Estimated by a model fitted to DFT

With estimated HSE06, we obtain for the Cl–Cl complex (Cl_i–Cl_i) in InP a binding energy (positive if they attract) (Fermi level at the valence band's top) of 0.33 eV.
Calculations on the Cu–C complex (Cu_Mo–C_i) in 2H-MoS2 with ML-estimated HSE06 (remark: shallow levels aren't counted) yield a transition level above valence band (+1/0) of 0.19 eV.
Calculations on Hf on Ga's site next to interstitial C in zinc-blende GaP (F-43m) with ML-HSE06 (remark: shallow levels aren't counted) yield a transition level above valence band (0/-1) of 1.27 eV.
With ML-estimated HSE06, we obtain for the Nb–Y complex (Nb_Al–Y_La) in rhombohedral perovskite AlLaO3 a binding energy (positive if they attract) (Nb_Al(0) + Y_La(0) → Nb_Al–Y_La(0)) of 0.16 eV.
With estimated HSE06, we obtain for the Pt–Ti complex (Pt_Si–Ti_Si) in Si a binding energy (positive if they attract) (Fermi level at mid-gap) of 0.58 eV.
With ML-predicted HSE06, we obtain for the Be–vacancy complex (Be_Zr–V_Zr) in monoclinic O2Zr (remark: shallow levels aren't counted) a transition level above valence band (-2/-4) of 2.22 eV.
Calculations on the Te–vacancy complex (Te_O–V_Mg) in MgO with estimated HSE06 (remark: shallow levels aren't counted) yield a transition level above valence band (+4/+3) of 0.5 eV.
With estimated HSE06, we obtain for B interstitial migration in CdTe (q = -1) a migration barrier of 0.9 eV.
With ML-predicted r2SCAN, we obtain for V_O-mediated Cl_O diffusion in hexagonal La2O3 (q = -1) a migration barrier of 2.74 eV.
Calculations on La on Ti's site next to Si on Ti's site in anatase TiO2 (I41/amd) with ML-estimated HSE06 (remark: shallow levels aren't counted) yield a transition level above valence band (+2/+1) of 0.68 eV.
Calculations on Sb on Al's site next to Zn on Al's site in α-Al2O3 (R-3c) with ML-estimated HSE06 (remark: shallow levels aren't counted) yield a transition level above valence band (+2/+1) of 0.11 eV.
With surrogate HSE06, we obtain for the Ca–Ga complex (Ca_Si–Ga_Si) in alpha-quartz O2Si (remark: shallow levels aren't counted) a transition level above valence band (-2/-3) of 4.76 eV.
With estimated HSE06, we obtain for Ag on Ga's site next to Fe on Ga's site in beta-Ga2O3 (C2/m) (remark: shallow levels aren't counted) a transition level above valence band (0/-1) of 1.51 eV.
Calculations on the Ba–Cd complex (Ba_Ge–Cd_Ge) in rutile GeO2 with ML-estimated HSE06 (remark: shallow levels aren't counted) yield a transition level below conduction band (+2/+1) of 3.54 eV.
Calculations on the S–K complex (S_C–K_i) in 4H-CSi (P63mc) with ML-predicted HSE06 yield a binding energy (positive if they attract) (S_C(0) + K_i(+1) → S_C–K_i(+1)) of 0.4 eV.
With ML-HSE06, we obtain for the W–Cr complex (W_Ga–Cr_i) in AsGa a binding energy (positive if they attract) (Fermi level at the conduction band's bottom) of 0.86 eV.
Calculations on Mg on Hf's site next to a vacancy of Si in HfSiO4 (I41/amd) with ML-HSE06 yield a binding energy (positive if they attract) (Mg_Hf(+1) + v_Si(0) → Mg_Hf–v_Si(+1)) of 1.45 eV.
With estimated HSE06, we obtain for Ge migration by the interstitial mechanism in ZnTe (F-43m) (zinc-blende, charge 0) a migration barrier of 0.59 eV.
With surrogate r2SCAN, we obtain for V_C-mediated Fe_C diffusion in rock-salt CTa a migration barrier of 4.23 eV.
Calculations on V_N-mediated Te_N diffusion in orthorhombic N2OSi2 (q = -2) with ML-r2SCAN yield a migration barrier of 4.75 eV.
With ML-estimated HSE06, we obtain for the O–Y complex (O_N–Y_Si) in β-N4Si3 a binding energy (positive if they attract) (between neutral defects) of 5.23 eV.
Calculations on the Ga–S complex (Ga_Sn–S_O) in rutile O2Sn with ML-HSE06 yield a binding energy (positive if they attract) (Ga_Sn(-1) + S_O(+2) → Ga_Sn–S_O(+1)) of 1.62 eV.
With ML-predicted r2SCAN, we obtain for N migration by the interstitial mechanism in Co (P63/mmc) (hcp) a migration barrier of 1.11 eV.
With ML-estimated HSE06, we obtain for Al on Ge's site next to Zn on Ge's site in diamond-cubic Ge (Fd-3m) a binding energy (positive if they attract) (Fermi level at mid-gap) of -0.78 eV.